A fitted model's guesses for materials that may not exist.

compound; theory; remark; work of separation [J/m²]
FeTe in bilayer form; ML-r2SCAN+rVV10; this method failed a lab check; 0.324
HfNI in bilayer form; ML-r2SCAN+rVV10; this method failed a lab check; 0.277
CaHO in bilayer form; ML-r2SCAN+rVV10; this method failed a lab check; 0.475
ThTeS in bilayer form; ML-r2SCAN+rVV10; this method failed a lab check; 0.308